ScCrW$_2$C$_4$ [#10]
functional: ML-DFT (r2SCAN)
shear elastic modulus: 197 GPa

AuSiP$_3$ [#190]
functional: ML-DFT (r2SCAN)
shear elastic modulus: 40.0 GPa